All values below are estimates from a machine-learned model of what the named method would give, not calculations or measurements. Some random noise has been added.

The best-site segregation energy obtained with ML-r2SCAN for an interface between Al$_2$Hf$_2$O$_7$ and Si(100) containing Te at a site normally held by Si (remark: an idealized interface; a learned potential made the glass) is -0.35 eV.
In ML-r2SCAN, the bulk-to-interface transfer energy (dopant energy at the best interface site minus that in the semiconductor) associated with Sb substituting for Ge at the Ge(100) face beneath a layer of NbPtSi (remark: an idealized interface) is -1.1 eV.
When the Rh$_2$Si/SiGe(100) interface with one As atom in place of a host Si atom (remark: an idealized interface) is treated with ML-r2SCAN, the segregation energy per dopant atom is -1.10 eV.
ML-r2SCAN segregation energy (final minus initial energy as the dopant leaves the semiconductor interior for the best interface site) for one As atom in place of a host Si atom at the plane of contact between BaGe$_6$ and Si(100) (remark: an idealized interface): -1.3 eV.
ML-r2SCAN interfacial dopant segregation energy for the ZrGe$_2$/Ge(100) interface with an extra Al atom between lattice sites (remark: an idealized interface): -2.89 eV.
At the ML-r2SCAN level, the interfacial dopant segregation energy for one S atom in place of a host Ge atom at the plane of contact between Gd$_3$Si$_5$ and Ge(110) (remark: an idealized interface) is -4.4 eV.
Q: What is the ML-r2SCAN interfacial segregation energy for a substitutional As atom at the interface of HfO$_2$ on Si(100) (remark: an idealized interface; a learned potential made the glass)? A: -0.46 eV.
Applied to the HfGe (FeB type)/Si(100) heterointerface hosting one Ag atom in an interstitial position (remark: an idealized interface), ML-r2SCAN gives the segregation energy (negative when the best interface site is more stable than a site inside the semiconductor) as -2.5 eV.
